These calculated values have been blurred a little, so none is exact.

[approximate r2SCAN] The ε(+/0) − E_v for Cl(O)-N(O) in β-gallium oxide is about 1.0 eV.
Method: approximate HSE06; property: ε(-/3-) − E_v; structure: La on Hf's site next to Si on Hf's site in HfZrO4 (Pc, an ordered alloy) (remark: La_Hf–Si_Hf(-1) can rearrange into a lower defect; some electrons of La_Hf–Si_Hf(-3) may be the host's own); value: about 5.34 eV.
For the ε(2+/+) − E_v of C on O's site next to Ti on In's site in bixbyite In2O3 (Ia-3), approximate HSE06 yields about 2.21 eV.
This section concerns Al(Zn)-Vac(Ga) in IGZO (InGaZnO4) (No. 10, chemically ordered alloy) (remark: the host may rearrange around Al_Zn–v_Ga(+1); Al_Zn–v_Ga(-2) can rearrange into a lower defect; Al_Zn–v_Ga can rearrange into a lower defect), whose ε(+/2-) − E_v in approximate PBE0 is about 1.9 eV.
The approximate HSE06 data give the ε(+/0) − E_v for C(B)-Si(B) in hexagonal boron nitride as about 3.13 eV.
In the case of H(i)-O(i) in hafnium oxide (HfO2) (No. 29), the ε(-/3-) − E_v from approximate PBE0 is 4.49 eV.
The entry for La(Hf)-Si(Hf) in baddeleyite-type hafnium oxide (remark: some electrons of La_Hf–Si_Hf(-3) may be the host's own) records the approximate PBE0 ε(-/3-) − E_v as about 6.0 eV.
Evaluating the ε(0/-) − E_v for Ba(Hf)-La(Hf) in monoclinic hafnium oxide (No. 14) (remark: the host may rearrange around Ba_Hf–La_Hf(0); the host may rearrange around Ba_Hf–La_Hf(-1)) with approximate HSE06 gives about 1.52 eV.
Density functional theory with approximate PBE0 puts the ε(0/-) − E_v for Y(Hf)-Vac(O) in ordered Hf0.5Zr0.5O2 (No. 7, chemically ordered alloy) at about 4.93 eV.
Note that the approximate PBE0 ε(-/2-) − E_v for O on N's site next to a vacancy of B in h-BN (P63/mmc) is about 4.29 eV.
